# Values estimated by a neural network for materials that may not exist (not first-principles results)

1. TiCu3Cs2F12 (#14): ML-r2SCAN shifted to the HSE06 gap real part of the refractive index for E ∥ c at 589 nm 1.54
2. Ca(BH3)2Cl2 (Imma): ML-r2SCAN+rVV10 shifted to the HSE06 gap real part of the refractive index for E ∥ c at 589 nm 1.65
3. VPbTl2Cl8 (#47): ML-r2SCAN+rVV10 shifted to the HSE06 gap real part of the refractive index for E ∥ c at 589 nm 2.16
4. palmierite-type Mo2PbK2O8: ML-r2SCAN shifted to the HSE06 gap + SOC real part of the refractive index for E ∥ c at 589 nm 2.05
5. HfZnSr2Se5 (#36): ML-r2SCAN+rVV10 shifted to the HSE06 gap real part of the refractive index for E ∥ c at 589 nm 2.82
6. BiNaP2Se6 (#4): ML-r2SCAN+rVV10 shifted to the HSE06 gap real part of the refractive index for E ∥ c at 589 nm 3.19
7. ZrHTeI (#160): ML-r2SCAN shifted to the HSE06 gap + SOC real part of the refractive index for E ∥ c at 589 nm 3.49
8. NpK2Br6 (#162): ML-r2SCAN+rVV10 shifted to the HSE06 gap real part of the refractive index for E ∥ c at 589 nm 1.78
9. TlAl2HI2F18 (#12): ML-r2SCAN shifted to the HSE06 gap real part of the refractive index for E ∥ c at 589 nm 1.58
10. TcTl3K3O8 (#166): ML-r2SCAN shifted to the HSE06 gap real part of the refractive index for E ∥ c at 589 nm 2.13
11. Nb2Ba2O7 (#63): ML-r2SCAN shifted to the HSE06 gap real part of the refractive index for E ∥ c at 589 nm 2.15
12. La2O2Se (#194): ML-r2SCAN shifted to the HSE06 gap + SOC real part of the refractive index for E ∥ c at 589 nm 2.38